# A fitted model's guesses for materials that may not exist (not calculations)

[ML-r2SCAN] cubic AlPdY4 [F-43m]: Debye temperature θ_D = 256 K
[ML-r2SCAN] tetragonal Pt2Mn3Rh [P4/mmm]: optical dielectric constant (real part, 633 nm) = 0.6
[ML-r2SCAN] orthorhombic Ni6Mn3La10Se19S4 [Amm2]: spin polarization of the density of states at the Fermi level = 26 %
[ML-r2SCAN] hexagonal Ni12BP5 [P-62m]: μ_0M = 0.039 T